# Predictions of a model fitted to DFT for real and hypothetical materials (not calculations)

ML-DFT-r2SCAN run on triclinic Li3Ti2AlGeSe8 (P-1) finished: mh = 0.8 m0
ML-DFT-r2SCAN run on orthorhombic Sr4Lu4WO12 (Cmc2_1) finished: mh = 11 m0
ML-r2SCAN+rVV10 run on rhombohedral NaTlRb2I6 (R3) finished: mh = 2.8 m0
ML-r2SCAN+rVV10 run on orthorhombic BaSnF6 (Cmme) finished: mh = 6 m0